Sc7V4Si8Ni21 (P63mc); ML-r2SCAN+rVV10; formation energy: -0.65 eV/atom
hexagonal SrMgOTe (P63mc); ML-r2SCAN; formation energy: -2.17 eV/atom
TaRhAu2 (I-4m2); ML-r2SCAN; formation energy: -0.20 eV/atom
orthorhombic SmCrGeO5 (Pbam); ML-r2SCAN+U; formation energy: -2.78 eV/atom
tetragonal ordered Hf0.5Zr0.5Ag (P4mm); ML-r2SCAN; formation energy: -0.09 eV/atom
hexagonal Y2Cu4Ge3Pt6Rh4 (P63/mmc); ML-r2SCAN; formation energy: -0.59 eV/atom
Ra3Se2O9 (P63/mmc); ML-r2SCAN; formation energy: -1.84 eV/atom
rhombohedral Sr12CoNi2P4Pb2 (R-3m); ML-r2SCAN+rVV10; formation energy: -0.70 eV/atom
monoclinic Ca3InAlSb4 (Cc); ML-r2SCAN; formation energy: -0.80 eV/atom
orthorhombic (NF4)2ReCl6 (Pbcm); ML-r2SCAN+rVV10; formation energy: -1.06 eV/atom
MgY2ZnAl (P3m1); ML-r2SCAN; formation energy: -0.32 eV/atom
monoclinic Na2LaY3Zn8 (C2/m); ML-r2SCAN; formation energy: -0.27 eV/atom
cubic Sr2MgSbO6 (Fm-3m); ML-r2SCAN+rVV10; formation energy: -2.55 eV/atom
orthorhombic SnUO4 (Ama2); ML-r2SCANh; formation energy: -2.77 eV/atom
tetragonal MgNb3Rh4 (I4/mmm); ML-r2SCAN; formation energy: -0.45 eV/atom
Pd15Cu4Au (P4/mmm); ML-r2SCAN; formation energy: -0.06 eV/atom
monoclinic Ni5SnTe5 (C2/m); ML-r2SCAN; formation energy: -0.18 eV/atom
monoclinic AgAuP4 (P2/m); ML-r2SCAN+rVV10; formation energy: -0.01 eV/atom
trigonal Zr7V2Sn2C6N2 (P-3m1); ML-r2SCAN; formation energy: -1.04 eV/atom
tetragonal YAuF6 (P42/m); ML-r2SCAN; formation energy: -2.79 eV/atom
monoclinic La3AgO6 (P2/m); ML-r2SCANh; formation energy: -2.86 eV/atom
orthorhombic LiPdPt4 (Pmmm); ML-r2SCAN; formation energy: -0.27 eV/atom
tetragonal Y8GaCo7Ir2 (P4/mmm); ML-r2SCAN; formation energy: -0.34 eV/atom
tetragonal YPtCuSi2 (P4/nmm); ML-r2SCAN; formation energy: -0.90 eV/atom